ML estimates for real and hypothetical materials:

Q: What does ML-r2SCAN meta-GGA give for CeYCu2Pt6Au6 [P21/c]?
A: The Drude plasma frequency is 3.4 eV.

Task: estimate the ML model of a learned potential result for a-Ge8As12Te24S56.
Answer: density (d) 3.5 g/cc